ML estimates (not calculations)

amorphous Ti0.7Hf0.3O1.71N0.19–GaN interface; ML-r2SCAN with hybrid band edges (remark: a learned potential made the glass; this method failed a lab check); electron injection barrier 0.59 eV